Machine-learning estimates, not calculations

{"compound": "Pnma Sb2Se3(100) on P-3m1 Pr2O2S(01-11)", "method": "ML-r2SCAN+rVV10", "work of separation (WoS) [J/m^2]": 0.35}
{"compound": "hexagonal Tm(10-11)/tetragonal ZrO2(101) stack", "method": "ML-r2SCAN+rVV10", "remark": "this method failed a lab check: work of separation", "work of separation (WoS) [J/m^2]": 2.47}
{"compound": "Pnma TiSi(001) on I4/mmm TiGa3(001)", "method": "ML-r2SCAN+rVV10", "work of separation (WoS) [J/m^2]": 2.98}
{"compound": "cubic ScPd3(100)/rhombohedral Sr2NBr(10-11) stack", "method": "ML-r2SCAN+rVV10", "remark": "this method failed a lab check: work of separation", "work of separation (WoS) [J/m^2]": 0.9}
{"compound": "L12 Ni3Si(110)/tetragonal SnO2(101) stack", "method": "ML-r2SCAN+rVV10", "remark": "this method failed a lab check: work of separation", "work of separation (WoS) [J/m^2]": 2.45}
{"compound": "C15 LuIr2(100)/cubic LaRu2(100) stack", "method": "ML-r2SCAN+rVV10", "work of separation (WoS) [J/m^2]": 4.52}
{"compound": "B2 TbMg(111)/CsCl-type TmTl(111) stack", "method": "ML-r2SCAN+rVV10", "work of separation (WoS) [J/m^2]": 2.92}
{"compound": "cubic Rb2Se(110)/cubic SiGe(110) stack", "method": "ML-r2SCAN+rVV10", "work of separation (WoS) [J/m^2]": 0.77}
{"compound": "tetragonal Ni3P(110)/bcc V(111) stack", "method": "ML-r2SCAN+rVV10", "work of separation (WoS) [J/m^2]": 4.4}
{"compound": "tetragonal Sr2Nb5O9(001)/CsCl-type ThTe(110) stack", "method": "ML-r2SCAN+rVV10", "work of separation (WoS) [J/m^2]": 1.66}
{"compound": "hexagonal NbSe2(0001)/A15 Cr3Si(111) stack", "method": "ML-r2SCAN+rVV10", "work of separation (WoS) [J/m^2]": 2.31}
{"compound": "D03 LaMg3(100)/C49 ZrSi2(001) stack", "method": "ML-r2SCAN+rVV10", "work of separation (WoS) [J/m^2]": 1.99}
{"compound": "fcc Co(100)/cubic Cu3TaS4(100) stack", "method": "ML-r2SCAN+rVV10", "remark": "this method failed a lab check: work of separation", "work of separation (WoS) [J/m^2]": 1.9}
{"compound": "trigonal Ta2C(10-10)/orthorhombic LaYO3(110) stack", "method": "ML-r2SCAN+rVV10", "remark": "this method failed a lab check: work of separation", "work of separation (WoS) [J/m^2]": 2.68}
{"compound": "zinc-blende BeTe(110)/InSe(0001) (P6_3/mmc) stack", "method": "ML-r2SCAN+rVV10", "work of separation (WoS) [J/m^2]": 0.17}
{"compound": "cubic TmAu(111)/hexagonal BaAgP(0001) stack", "method": "ML-r2SCAN+rVV10", "remark": "this method failed a lab check: work of separation", "work of separation (WoS) [J/m^2]": 1.38}
{"compound": "β-Mg2Si(110)/rhombohedral RbLaO2(10-14) stack", "method": "ML-r2SCAN+rVV10", "work of separation (WoS) [J/m^2]": 0.77}
{"compound": "tetragonal Mo5Ge3(100)/fcc Cu(111) stack", "method": "ML-r2SCAN+rVV10", "work of separation (WoS) [J/m^2]": 2.32}
{"compound": "orthorhombic Sb2S3(100)/cubic BaO(100) stack", "method": "ML-r2SCAN+rVV10", "work of separation (WoS) [J/m^2]": 0.37}
{"compound": "cubic YB12(100)/cubic ZnS(110) stack", "method": "ML-r2SCAN+rVV10", "remark": "this method failed a lab check: work of separation", "work of separation (WoS) [J/m^2]": 1.01}
{"compound": "Fm-3m Pt(100) on I4/mcm Ni2B(110)", "method": "ML-r2SCAN+rVV10", "work of separation (WoS) [J/m^2]": 4.36}
{"compound": "cubic LaZn(110)/trigonal BeF2(10-11) stack", "method": "ML-r2SCAN+rVV10", "remark": "this method failed a lab check: work of separation", "work of separation (WoS) [J/m^2]": 1.01}
{"compound": "Fm-3m Na2Te(110) on I41/amd HfSiO4(101)", "method": "ML-r2SCAN+rVV10", "work of separation (WoS) [J/m^2]": 1.1}
{"compound": "zircon-type ScPO4(100)/Pd(001) interface", "method": "ML-r2SCAN+rVV10", "remark": "this method failed a lab check: a work of adhesion's change between two substrates", "interfacial cleavage energy [J/m^2]": 0.82}